crystal  space group  functional  remark  estimated E_gap [eV]
BaSm2Al2O7 (barium samarium aluminum oxide)  Pna2_1, No. 33  ML-HSE06  4f levels left out  5.85
NiHfO3 (nickel hafnium oxide)  Pm-3m, No. 221  ML-HSE06  -  3.05
NdOBr  P4/nmm, No. 129  ML-HSE06  4f levels left out  5.65
Sn(SeO4)2  C2/c  ML-DD-RSH-CAM with spin-orbit coupling  -  6.93
ZnIn2Se4 (zinc indium selenide)  P-42m, No. 111  ML-HSE06  -  1.81
Ni2Ga2O5 (nickel gallium oxide)  Pmma, No. 51  ML-HSE06  -  2.88
Ba2PH  P21/c  ML-HSE06  -  1.94
Pu2O5 (plutonium oxide)  C2/c, No. 15  ML-HSE06  -  2.29